Predictions of a model fitted to DFT for possibly hypothetical materials (not simulated directly):

* cubic lead fluoride (110) on indium monoselenide (0001) [P$\bar{6}$m2]: ML-r2SCAN+rVV10 (remark: this method failed a lab check) work of separation 0.26 J/m²
* cubic TiRu(111) on rhombohedral cesium oxide (10$\bar{1}$4): ML-r2SCAN+rVV10 (remark: this method failed a lab check) work of separation 1.90 J/m²